Surrogate-model predictions

compound; functional; remark; work of separation [J/m²]
β-DyH₂(111)/monoclinic ZrO₂(110) interface; ML-estimated r2SCAN+rVV10; this method failed a lab check: work of separation; 1.5
I4/mmm NbPd3(001) on Fm-3m YB12(100); ML-estimated r2SCAN+rVV10; -; 5.27
TiAl3-type NbGa₃(101)/tetragonal SnO₂(101) interface; ML-estimated r2SCAN+rVV10; this method failed a lab check: work of separation; 2.19
NaCl-type PaN(111)/cubic LaPb₃(100) interface; ML-estimated r2SCAN+rVV10; -; 2.17
cubic YPd₃(100)/face-centered cubic Al(100) interface; ML-estimated r2SCAN+rVV10; -; 4.9
hexagonal Hf(0001)/tetragonal Cr₅B₃(101) interface; ML-estimated r2SCAN+rVV10; -; 5.52
rhombohedral Sb(0001)/B2 YbIn(110) interface; ML-estimated r2SCAN+rVV10; -; 0.97
interface between Na(110) and Ti-terminated Ti₃AlC₂(0001); ML-estimated r2SCAN+rVV10; this method has passed no lab check, and failed one on pairs that react; 1.31
P42/mnm CrO2(100) on Pm-3m RuAl(110); ML-estimated r2SCAN+rVV10; -; 2.96
A15 Cr₃Si(111)/B2 YbIn(111) interface; ML-estimated r2SCAN+rVV10; -; 2.94
interface between Y(0001) and GaPO₄(011̄2); ML-estimated r2SCAN+rVV10; this method failed a lab check: a work of adhesion's change between two substrates; 2.79
ε-GaSe(0001)/tetragonal ZnF₂(100) interface; ML-estimated r2SCAN+rVV10; -; 0.29